Surrogate-model predictions

- Pnnm copper diselenide (101)/P42/m palladium sulfide (101) junction: estimated r2SCAN+rVV10 (remark: this method failed a lab check: work of separation) ideal work of separation 0.75 J m-2
- Pm-3m CoGa(110)/C2/m barium bismuthate (10-1) junction: estimated r2SCAN+rVV10 (remark: this method failed a lab check: work of separation) ideal work of separation 2 J m-2